| Compound | Space group | System | Theory | Remark | Result |
|---|---|---|---|---|---|
| CdAl2SnN4 | Pmn21 | neutral N vacancy, N-rich | ML-r2SCAN | - | formation energy E_f 2.7 eV |
| Cd3MgMnO6 | R-3c, rhombohedral | - | ML-HSE06 | - | electronic dielectric constant 4.9 |
| Cr3Si/H-terminated diamond(110) | - | - | ML-r2SCAN with HSE06 band edges | this method failed a lab check | Schottky barrier to the conduction band 4.9 eV |
| GeTa2O7 | P2_1/c, monoclinic | (100) surface | ML-r2SCAN+rVV10 | - | specific surface energy 1.1 J/m^2 |
| CuPd(110) on top of HfC(110) | - | - | ML-r2SCAN+rVV10 | this method failed a lab check | interfacial cleavage energy 4.0 J/m^2 |
| ZnInVO4 | P4_122, tetragonal | - | ML-r2SCAN+U | - | estimated electronic band gap 1.1 eV |
| β-(AlxGa1−x)2O3 (x = 0.25)/β-Al0.5In0.25Ga1.25O3 heterojunction on a (010) β-Al0.75Ga1.25O3 substrate | - | - | an ML model of a dielectric-dependent hybrid+SOC | this method failed a lab check | valence band offset (β-Al0.5Ga1.5O3 relative to β-Al0.5In0.25Ga1.25O3) -0.1 eV |
| SrPd2Si | Pnma, orthorhombic | - | ML-r2SCAN | - | modulus of rigidity 32 GPa |
| AlxGa1−xN (x = 0.1875)/In0.25Al0.3125Ga0.4375N heterojunction on a (0001) AlN substrate | - | - | ML-HSE06+SOC | this method failed a lab check | valence band offset (Al0.1875Ga0.8125N relative to In0.25Al0.3125Ga0.4375N) -0.3 eV |
| Hf3Si5 | P-62m, hexagonal | migration of the Si vacancy, path: the easiest | ML-r2SCAN on a learned potential's paths | - | migration barrier Em 0.4 eV |
| Ta12SiGe3C6In6 | P-62m | - | ML-r2SCAN | - | formation energy from the elements -0.4 eV/atom |
| ordered Ga0.75Al0.25N | I-42m, tetragonal | - | ML-r2SCAN | - | r2SCAN-calculated ε_inf 5.1 |
| Hf3TaTe4 | P-43m, cubic | - | ML-r2SCAN+rVV10 | without LO-TO splitting | maximum zone-center phonon frequency (no LO-TO splitting) 178 cm-1 |
| In0.9375Ga0.0625As/AlAs0.625Sb0.375 on GaSb(001) | - | - | ML-HSE06+SOC | this method failed a lab check | conduction band offset (AlAs0.625Sb0.375 relative to In0.9375Ga0.0625As) 1.0 eV |
| RuAl(110) on top of LiNbO3(11−20) | - | - | ML-r2SCAN+rVV10 | this method failed a lab check | interfacial cleavage energy 1.5 J/m^2 |
| HfGeO4 | P6_422, hexagonal | - | ML-PBE0 | without LO-TO splitting | maximum zone-center phonon frequency (no LO-TO splitting) 960 cm-1 |
| Pm-3m SrTiO3(110) covered by I4_1/amd ScVO4(101), coincidence cell 2 | - | - | ML-r2SCAN+rVV10 with HSE06 band edges | - | valence band offset (ScVO4 relative to SrTiO3) -0.9 eV |
| TiCuAu2 | Pmmn | - | ML-r2SCAN | - | modulus of rigidity 48 GPa |
| P6_3/mmc NiAs(10-10) on an I4_1/amd ZrSiO4(100) substrate | - | - | ML-r2SCAN+rVV10 | this method failed a lab check | work of separation (WoS) 0.5 J/m^2 |
| Ga2Ti2VNbO12 | Cmm2, orthorhombic | (010) surface | ML-r2SCAN+rVV10 | - | ionisation energy 7.6 eV |
| Ag2Nb2O5F2 | C2/c, monoclinic | - | ML-r2SCAN and r2SCAN+rVV10 | - | static dielectric constant ε0 27 |
| VSb2/GaN(000-1) | - | - | ML-r2SCAN with HSE06 band edges | this method failed a lab check | Schottky barrier to the conduction band 0.8 eV |
| SrCa2As2 | P-3m1 | at 300 K | ML-r2SCAN+rVV10 | - | isotopically pure lattice thermal conductivity 4 W/m·K |
| La3Y6In3AgAu11 | Cmm2 | - | ML-r2SCAN | - | estimated electronic band gap 0.0 eV |